Estimated by a model fitted to DFT

formula	functional	remark	result
cubic ZrB12(100)/cubic LaMg3(100) interface	ML-estimated r²SCAN+rVV10	-	work of interfacial separation 3.29 J/m2
orthorhombic AlGaN2(100) [wurtzite (11-20)]/rhombohedral B6O(01-12) interface	ML-estimated r²SCAN+rVV10	-	work of interfacial separation 3.68 J/m2
tetragonal NbRu(111)/tetragonal MoSi2(001) interface	ML-estimated r²SCAN+rVV10	-	work of interfacial separation 4.74 J/m2
Mg(0001)/scheelite-type SrMoO4(112) interface	ML-estimated r²SCAN+rVV10	this method failed a lab check: a work of adhesion's change between two substrates	work of separation (WoS) 0.71 J/m2